Properties predicted by machine learning for real and hypothetical materials (not simulated directly):

With ML-r²SCAN+rVV10, we obtain for amorphous Al46Ge28Hf26 oxide (remark: a learned potential made the glass) an energy of formation of -2.90 eV per atom. Calculations on IrGe4(0001) on Nb2O5(100) with ML-r²SCAN+rVV10 (remark: this method failed a lab check) yield an interface separation energy of 0.95 J m⁻². With ML-r²SCAN+rVV10 with HSE06 band edges, we obtain for substitutional Mg on the Dy site in SrDy2S4 (Pnma) (remark: further charges may be stable; 4f levels left out) a (0/1-) charge transition level above the VBM of 0.37 eV. Calculations on MnSr2PbCl8 (Pmmm) with ML-r²SCAN+rVV10 yield a predicted E_g of 3.77 eV. Calculations on substitutional F on the O site in ScNbO4 (Pnc2) with ML-r²SCAN with HSE06 band edges (remark: further charges may be stable) yield a (1+/0) charge transition level above the VBM of 4.11 eV. Calculations on As11Te18Se71 glass with ML-r²SCAN+rVV10 (remark: a learned potential made the glass) yield a Young's modulus E of 14.2 GPa. Calculations on the Mo5SiB2(0 0 1) surface (I4/mcm) with an ML model of the study of adsorption in HSE06+D4 (starting from r²SCAN's structures) yield a H adsorption energy (HSE06+D4) of -1.07 eV. With ML-r²SCAN+rVV10 with HSE06 band edges, we obtain for La2O2Se(0001) contacted by Mg(10-11) (remark: this method failed a lab check) an E_c − E_F at the interface of 0.63 eV. With ML-r²SCAN+rVV10 with HSE06 band edges, we obtain for 1L ZrSe2 on an Ir(111) electrode (remark: this method failed a lab check) an E_c − E_F at the interface of 0.47 eV. With ML-r²SCAN+rVV10, we obtain for Sr2MnTe2F2 (P-4m2) a hole mass of 1.04 m_0. Calculations on (ZrO2)0.487(HfO2)0.335(TiO2)0.162(Al2O3)0.015 glass with ML-r²SCAN with HSE06's shift (remark: a learned potential made the glass; this method failed a lab check) yield a predicted optical gap E_opt from Tauc extrapolation of 4.42 eV. With ML-r2SCAN, we obtain for DyLiO2 (P6_3/mmc) an electron effective mass m* of 0.68 m_0. With ML-r²SCAN+rVV10, we obtain for FrCs2MnH5 (Pmm2) an E_f of -0.23 eV per atom. With ML-r2SCAN, we obtain for Ca solute in hcp Co at 600 K a Gibbs free energy of grain boundary segregation of -1.37 eV. With ML-r2SCAN, we obtain for Cu2Ti3W(PO4)6 (P1) (at 300 kelvin) an isotopically pure lattice thermal conductivity of 1.32 W m-1 K-1. With ML-r²SCAN with HSE06 band edges, we obtain for substitutional Al on the Zn site in ordered Mg0.5Zn0.5O (Pmc2_1) (remark: further charges may be stable) a (1+/0) charge transition level above the VBM of 3.79 eV.